# A fitted model's guesses for known or invented materials (not calculations)

| Formula | Symmetry | Method | Effective hole mass [m_e] |
|---|---|---|---|
| H1 O3 Sb1 | P2_12_12_1 | ML-r²SCAN+rVV10 | 5.3 |
| Y2O2Se (yttrium oxyselenide) | P-3m1 | ML-DFT-r2SCAN | 0.85 |
| Mg1 Mn1 O6 Sc2 | R3 | ML-r²SCAN+U | 5.8 |
| Au3 Cs1 Se2 | P-3m1 | ML-r²SCAN+rVV10 | 0.55 |